Calculated results with some random noise added

Task: estimate the approximate HSE06 result for a complex of O on the N sublattice and a vacancy left by a missing B atom at nearest-neighbour separation in BN [F-43m] (remark: v_B(-3) may not be converged).
Answer: binding energy (Fermi level at the conduction band's bottom) 3.08 eV

Q: What does approximate HSE06 give for the Te-on-Si substitution with the Al_Si substitutional defect as its nearest neighbour in Si-I?
A: The binding energy (positive if they attract) (Al_Si(-1) + Te_Si(+1) → Al_Si–Te_Si(0)) is 1.26 eV.

Task: estimate the approximate HSE06 result for a nearest-neighbor pair of La replacing a Zr atom and a Ga atom occupying a Zr site in monoclinic ZrO2.
Answer: binding energy associated with Ga_Zr(-1) + La_Zr(-1) → Ga_Zr–La_Zr(-2) 0.69 eV

Task: estimate the approximate HSE06 result for the N_S-V_S pair in molybdenite (MoS2) [P63/mmc].
Answer: neutral complex dissociation energy 1.01 eV

Q: What does approximate HSE06 give for a vacancy on the Sb sublattice and a single Be atom replacing Ga on neighbouring sites in zinc-blende GaSb (remark: v_Sb can rearrange into a lower defect)?
A: The binding energy (positive if they attract) (Be_Ga(-1) + v_Sb(+1) + 2 h⁺ → Be_Ga–v_Sb(+2)) is 0.89 eV.

Q: What does approximate HSE06 give for one Be atom in place of a host Al atom and substitutional Li on the Al site side by side in wurtzite AlN [P63mc]?
A: The binding energy (positive if they attract) (Fermi level at the conduction band's bottom) is -1.18 eV.

Task: estimate the approximate HSE06 result for interstitial Cu beside Zn on the Al site in α-Al2O3 (remark: Zn_Al–Cu_i can rearrange into a lower defect).
Answer: neutral complex dissociation energy 7.93 eV

Q: What does approximate HSE06 give for B substituting for Ga and Ca occupying one Ga site on neighbouring sites in wurtzite GaN?
A: The binding energy of the pair in charge state 0 is 0.7 eV.

Task: estimate the approximate HSE06 result for the 1NN complex of an interstitial H atom with Sn occupying one Zn site in wurtzite ZnO [P63mc] (remark: Sn_Zn–H_i(+3) is lower with its parts further apart).
Answer: binding energy (positive if they attract) (Sn_Zn(+2) + H_i(+1) → Sn_Zn–H_i(+3)) -1.09 eV

Task: estimate the approximate HSE06 result for a single As atom replacing B and the H_i defect on neighbouring sites in zinc-blende BAs.
Answer: complex binding energy, As_B(+1) + H_i(-1) → As_B–H_i(0) 0.92 eV

Q: What does approximate HSE06 give for a Se_P substitution next to a Si_In substitution in ZB InP?
A: The neutral-state association energy is -0.9 eV.

Task: estimate the approximate HSE06 result for a nearest-neighbor pair of Ge in place of one Ga atom and F substituting for O in β-Ga2O3.
Answer: binding energy (positive if they attract) (F_O(+1) + Ge_Ga(+1) → F_O–Ge_Ga(+2)) -0.91 eV

Task: estimate the approximate HSE06 result for B on C's site next to Si on C's site in 4H-SiC [P63mc].
Answer: binding energy (positive if they attract) (Fermi level at the conduction band's bottom) -0.04 eV

Task: estimate the approximate HSE06 result for a complex of Ti at a site normally held by Hf and a single Mg atom replacing Hf at nearest-neighbour separation in HfZrO4 [Pc] (an ordered alloy) (remark: the host may rearrange around Mg_Hf–Ti_Hf(+2); the host may rearrange around Mg_Hf(+1); a lower state of Mg_Hf(+1) may be missing).
Answer: energy gain upon Mg_Hf(+1) + Ti_Hf(+1) → Mg_Hf–Ti_Hf(+2) 0.2 eV

Task: estimate the approximate HSE06 result for a vacancy on the Se site beside a Mo atom occupying a W site in bulk 2H-WSe2.
Answer: neutral binding energy 0.14 eV

Task: estimate the approximate HSE06 result for a nearest-neighbor pair of a Si atom occupying a Hf site and substitutional Sc on the Hf sublattice in monoclinic HfO2.
Answer: complex binding energy for total charge -2 0.02 eV